Estimated by a model fitted to DFT

At the ML-estimated HSE06 hybrid DFT level, a C-for-Si substitution adjacent to a Sn-for-Si substitution in β-Si3N4 (P6_3/m, hexagonal) shows an association energy (C_Si^1+ + Sn_Si^0 -> (C_Si–Sn_Si)^1+, positive if bound) of 0.6 eV.
At the ML-HSE06 hybrid DFT level, a Cu-for-Hf substitution adjacent to a N-for-O substitution in m-HfO2 shows an association energy (Cu_Hf^2- + N_O^1- -> (Cu_Hf–N_O)^3-, positive if bound) of -0.16 eV.
According to estimated HSE06 hybrid DFT, an As-for-Ga substitution adjacent to a Sn-for-In substitution in monoclinic InGaZnO4 (P2/m, monoclinic) (long-range-ordered alloy) has an association energy (n-type limit, EF = Ec, positive if bound) of -0.01 eV.
At the ML-predicted HSE06 hybrid DFT level, Mo on Al's site next to W on Al's site in wurtzite AlN (P63mc) shows an association energy (EF = Ev + Eg/2, positive if bound) of 0.02 eV.
At the ML-predicted HSE06 hybrid DFT level, As on C's site next to Bi on C's site in C (Fd-3m) shows an association energy (neutral pair from neutral constituents, positive if bound) of 1.77 eV.
According to ML-predicted HSE06 hybrid DFT, Y on Hf's site next to interstitial Be in HfZrO4 (Pc) (an ordered alloy) has an association energy (Y_Hf^0 + Be_i^2+ -> (Y_Hf–Be_i)^2+, positive if bound) of 0.23 eV.
At the surrogate HSE06 hybrid DFT level, a Be-for-Si substitution adjacent to an interstitial H atom in 3C-SiC shows an association energy (neutral pair from neutral constituents, positive if bound) of 3.87 eV.
At the estimated HSE06 hybrid DFT level, a S-for-O substitution adjacent to an interstitial Fe atom in rutile SnO2 shows an association energy (S_O^0 + Fe_i^2+ -> (S_O–Fe_i)^2+, positive if bound) of 0.37 eV.
According to surrogate HSE06 hybrid DFT, an As-for-O substitution adjacent to an interstitial C atom in α-quartz SiO2 has an association energy (As_O^0 + C_i^1+ -> (As_O–C_i)^1+, positive if bound) of 3.62 eV.
At the surrogate HSE06 hybrid DFT level, a Ca-for-Ga substitution adjacent to a Cl-for-Sb substitution in zinc-blende GaSb (F-43m, cubic) shows an association energy (neutral pair from neutral constituents, positive if bound) of 1.51 eV.
According to estimated HSE06 hybrid DFT, a C-for-Ga substitution adjacent to a Si-for-As substitution in zinc-blende GaAs has an association energy (C_Ga^1+ + Si_As^1- -> (C_Ga–Si_As)^0, positive if bound) of 0.94 eV.
At the ML-HSE06 hybrid DFT level, antisite P on the In sublattice adjacent to an interstitial Li atom in zinc-blende InP shows an association energy (P_In^2+ + Li_i^1+ -> (P_In–Li_i)^3+, positive if bound) of -0.64 eV.